Neural-network predictions for known or invented materials

| compound | symmetry | case | functional | remark | result |
|---|---|---|---|---|---|
| Sn0.125Ge0.875/In0.125Al0.0625Ga0.8125As heterojunction, (001) orientation, at the in-plane lattice constant of InP | - | - | ML-HSE06 with spin–orbit coupling | this method failed a lab check | CBM of In0.125Al0.0625Ga0.8125As relative to Ge0.875Sn0.125 0.12 eV |
| Gd(SH)3 | P6_3/m | - | ML-r2SCAN and r2SCAN+rVV10 | - | optical dielectric constant 4.65 |
| amorphous As93Mg7 oxynitride with 34% N | - | - | ML-r2SCAN | a learned potential made the glass | formation energy -1.30 eV/atom |
| YbIn(100)/Ba3V2O8(01-12) contact | - | - | ML-r2SCAN+rVV10 with HSE06 band edges | this method failed a lab check | n-SBH 0.50 eV |
| ZrTiN | Pmmn | - | ML-r2SCAN | - | ρ(300 K) 42.7 uOhm cm |
| a-Mg0.7Si0.3O0.95N0.24/1L-MoSe2 stack | - | - | ML-r2SCAN with hybrid band edges | a learned potential made the glass; this method failed a lab check | electron injection barrier 2.47 eV |
| Pb3Bi2Se6 | R-3m | - | ML-r2SCAN+rVV10 | - | shear modulus 22.9 GPa |
| arsenic in nickel at 600 K | - | - | ML-r2SCAN | - | grain boundary segregation free energy -0.63 eV |
| BaMn2Al9 | P6/mmm | - | ML-r2SCAN | - | ρ(300 K) 44.4 uOhm cm |
| LiCoNb3O9 | P2_12_12_1 | - | ML-r2SCAN+U | - | predicted energy band gap 2.93 eV |
| Cs2KRePdO5 | I4/mmm | - | ML-r2SCAN | - | B0 35.9 GPa |
| C5H7N11O6 | P-1 | - | ML-HSE06 | - | predicted energy band gap 3.14 eV |
| Mg2Al2O5 | R-3m | migration of the O vacancy, ion charge: 2, path: the easiest | ML-HSE06 on a learned potential's paths | - | migration energy barrier 1.14 eV |
| NiCuAl2S4 | I-42m | Cu on Ni's site, in the growth that favours it most | ML-r2SCAN with HSE06 band edges | further charges may be stable | ΔHf (EF = E_VBM + Eg/2) 0.00 eV |
| MgTlCrCl4F2 | Cm | - | ML-r2SCAN+U | - | hole effective mass mp* 2.04 m_0 |
| non-crystalline Al0.37Sr0.37Ti0.17Si0.09O1.45 | - | - | an ML model of a learned potential | - | mass density 3.62 g/cm³ |
| La3Ag2Sn3 | Cmcm | neutral Sn monovacancy, tin chemical potential at its upper limit | ML-r2SCAN+rVV10 | - | formation energy 2.34 eV |
| YZn5CuGe3Se13(01-15) slab | R3m | - | ML-r2SCAN+rVV10 | - | surface energy per unit area 0.49 J/m^2 |
| 1L-PdS2 on a Mo(111) electrode | - | - | ML-r2SCAN+rVV10 with HSE06 band edges | this method failed a lab check | n-SBH 1.27 eV |
| NbRu on a-SiO2 | - | - | ML-r2SCAN | a learned potential made the glass | rigid work of separation 1.66 J/m^2 |
| HfF4 | P21/c | V on Hf's site | ML-r2SCAN with HSE06 band edges | further charges may be stable | acceptor level (0/−) above Ev 4.55 eV |
| chalcopyrite CaGeN2(110) slab | - | - | ML-r2SCAN+rVV10 | - | ionization potential 4.53 eV |
| Hf3WC4 | Cmmm | C–W antisite pair, charge: 0 | ML-r2SCAN | - | close anti-site pair energy 11.78 eV |
| IrGe4(10-11)/IrAs3(100) interface | - | - | ML-r2SCAN+rVV10 | this method failed a lab check | ideal work of separation 1.85 J/m^2 |
| In2AsP(001) with a MgAg overlayer | - | - | ML-r2SCAN | - | interfacial energy σ 0.26 J/m^2 |
| NaSb0.25Ta0.75O3/Sr0.5Pb0.5Hf0.5Ti0.5O3 heterojunction, (001) orientation, at the in-plane lattice constant of SrGeO3 | - | - | an ML model of a dielectric-dependent hybrid with spin–orbit coupling | this method failed a lab check | VBM of NaTa0.75Sb0.25O3 relative to Sr0.5Pb0.5Hf0.5Ti0.5O3 -1.69 eV |
| Cu2Fe3Ti(VO4)6 | P1 | - | ML-r2SCAN+U | - | predicted energy band gap 0.41 eV |
| YSnI5(10-5) slab | Pm | - | ML-r2SCAN+D4 | - | ionization potential 6.16 eV |
| TaAl2Ge(001) slab | I4/mmm | - | ML-r2SCAN | - | surface energy per unit area 1.19 J/m^2 |
| Li14Sn2O9 | P-3 | Li vacancy | ML-HSE06 | further charges may be stable | acceptor level (0/−) above Ev 0.56 eV |
| Sc6Ge10O29 | C2 | - | ML-r2SCAN | - | heat of formation -2.49 eV/atom |
| Al36PN35 | Pm | - | ML-r2SCAN | - | B0 204 GPa |